Estimated by a model fitted to DFT

P6/mmm TiB2(10-12) on Fm-3m NbN(100); ML-predicted r2SCAN+rVV10; work of separation 3.89 J/m^2
Nb(110) [Im-3m]/LiAlSi(100) [F-43m] stack; ML-predicted r2SCAN+rVV10 (remark: this method failed a lab check: work of separation); work of separation 3.13 J/m^2